| crystal | space group | system | theory | remark | result |
|---|---|---|---|---|---|
| Cs2LiCl3 | Cmcm | interstitial H | an ML model of the study of a defect (r2SCAN, against HSE06's band edges) | further charges may be stable | defect formation energy E_f (E_F at midgap, most favorable chemical potentials) 2.04 eV |
| NaDySe₂ | R3̄m, #166 | As substitutional on Se | an ML model of the study of a defect (r2SCAN+rVV10, against HSE06's band edges, with one trapped carrier's self-interaction removed) | further charges may be stable | defect formation energy E_f (E_F at midgap, most favorable chemical potentials) 0.85 eV |
| sperrylite (PtAs₂) | - | N substitutional on As, in the growth that favours it most | ML-r2SCAN with HSE06 band edges | further charges may be stable | defect formation energy with E_F halfway between the VBM and CBM 3.29 eV |
| Ba₂Ta₂O₇ | Cmcm, #63 | interstitial H atom | an ML model of the study of a defect (r2SCAN, against HSE06's band edges, with one trapped carrier's self-interaction removed) | further charges may be stable | defect formation energy E_f (E_F at midgap, most favorable chemical potentials) -0.34 eV |
| CaMg7WO4(SO4)7 | P1 | interstitial O, in the growth that favours it most | ML-r2SCAN+rVV10 with HSE06 band edges | further charges may be stable | defect formation energy with E_F halfway between the VBM and CBM 2.79 eV |
| GeS₂ | P4₂/nmc, #137 | As substitutional on Ge, in the growth that favours it most | ML-r2SCAN+rVV10 with HSE06 band edges | further charges may be stable | defect formation energy with E_F halfway between the VBM and CBM 1.16 eV |
| MgSnO₃ | R3̄, #148 | Ti substitutional on Sn | an ML model of the study of a defect (r2SCAN, against HSE06's band edges, with one trapped carrier's self-interaction removed) | further charges may be stable | defect formation energy E_f (E_F at midgap, most favorable chemical potentials) 0.29 eV |
| AgScP₂S₆ | P3̄1c, #163 | F substitutional on S, in the growth that favours it most | ML-r2SCAN+rVV10 with HSE06 band edges | further charges may be stable | defect formation energy with E_F halfway between the VBM and CBM 1.40 eV |
| fluorite CaF₂ | - | interstitial C atom | an ML model of the study of a defect (r2SCAN, against HSE06's band edges) | further charges may be stable | defect formation energy E_f (E_F at midgap, most favorable chemical potentials) 5.94 eV |
| Nb₂O₅ | C2/m, #12 | interstitial Mg atom, in the growth that favours it most | ML-r2SCAN with HSE06 band edges | further charges may be stable | defect formation energy with E_F halfway between the VBM and CBM -1.48 eV |
| Ba3Y4O9 | R-3m | interstitial O, in the growth that favours it most | ML-r2SCAN with HSE06 band edges | further charges may be stable | defect formation energy with E_F halfway between the VBM and CBM 0.21 eV |
| Sr₃Al₃Ge₂SbO₁₄ | P321, #150 | interstitial H atom, in the growth that favours it most | ML-r2SCAN with HSE06 band edges | further charges may be stable | defect formation energy with E_F halfway between the VBM and CBM 0.58 eV |